Machine-learning estimates, not calculations

[estimated DFT-r2SCAN] SiC [P63mc], Mg migration by the vacancy mechanism, 4H, on Si's site, paired with a vacancy of Si, charge -3: migration barrier = 3.42 eV
[ML-predicted DFT-r2SCAN] TiO2 [P42/mnm], diffusion of the Sb(Ti)-v(Ti) complex, rutile, q=-3: migration barrier = 2.22 eV